# Learned estimates of DFT results for known or invented materials (not calculations)

ML-DFT-r2SCAN gives C10H8AgN3O2 (P2/c, no. 13) a mean linear CTE at 300 K of 18.8 ppm/K.
ML-r2SCAN+rVV10 with HSE06 band edges predicts that a Sn-for-In substitution in InGa2As3 (Cc, no. 9) (in the growth that favours it most) (remark: further charges may be stable) has a defect formation energy with EF halfway between the VBM and CBM of -0.01 eV.
ML-DFT-r2SCAN predicts that KCuWS4 (I-4, no. 82) (temperature: 300) has an isotopically pure average lattice thermal conductivity at 300 K (r2SCAN, BTE) of 0.69 W m-1 K-1.
ML-HSE06 with spin–orbit coupling gives the InGaSb (In content 31.25%)/Al0.6875Ga0.3125As0.3125Sb0.6875 interface (substrate: GaSb(001)) (remark: this method failed a lab check) a VBM of the first layer relative to the second layer of 0.49 eV.
ML-r2SCAN+rVV10 gives La2OI3 (C2/m) a formation energy of -2.33 eV atom⁻¹.
ML-DFT-HSE06 predicts that Zr4RhC2 (Cmcm, no. 63) has an estimated VBM–CBM gap of 0.00 eV.
ML-r2SCAN+rVV10 with HSE06 band edges predicts that rhombohedral YOF (0001) deposited on cubic ZrO2 (111) has a VBM of the film relative to the substrate of -0.14 eV.
ML-DFT-r2SCAN predicts that amorphous Hf58Si21Te21 oxide (remark: a learned potential made the glass) has a zero-frequency dielectric constant of 13.8.
ML-DFT-r2SCAN gives Sr2ZnCr3Ga4Fe3Ge12 (P1, no. 1) a Drude plasma energy ħΩ_p of 1.33 eV.
ML-r2SCAN+rVV10 with HSE06 band edges gives Pm-3m HfRu(110) on Cmc21 BaZnF4(010) (remark: this method failed a lab check) a ΦBn of 0.85 eV.
ML-DFT-r2SCAN gives amorphous Co63Fe20B8Zr9 (remark: a learned potential made the glass; the modulus is about 15% above a fully relaxed glass's) a tensile modulus of 149 GPa.
ML-DFT-r2SCAN gives the a-SiO2/a-HfO2 heterostructure with a ternary oxide interlayer of 50 cation% Gd and 50 cation% Yb (remark: a learned potential made the glass; this method failed a lab check; the HfO2 is largely crystalline) a threshold voltage shift ΔVth of -0.374 V.